1. FeHfLu2O12Pr2 [P1]: ML-PBEsol+U electronic dielectric constant 6.27
2. Cs2KLuCl6 (cesium potassium lutetium chloride) [Fm-3m]: ML-r²SCAN and r²SCAN+rVV10 electronic dielectric constant 2.59
3. BaAlSi4O3N5 [Cmc21]: ML-r2SCAN meta-GGA electronic dielectric constant 3.51
4. Sr3Ti2Hf(BO3)6 [P-1]: ML-r2SCAN meta-GGA electronic dielectric permittivity εel (r2SCAN meta-GGA) 3.48
5. LaO8SW2 [P-1]: ML-HSE06 hybrid DFT electronic dielectric constant 4.13
6. YScS3 (yttrium scandium sulfide) [R3c]: ML-HSE06 hybrid DFT electronic dielectric constant 6.16
7. CaMg30CoO32 [Pccn]: ML-r²SCAN+U and HSE06 electronic dielectric constant 3.02
8. Cu2Ta4O11 (copper tantalum oxide) [C2]: ML-HSE06 hybrid DFT electronic dielectric constant 5.13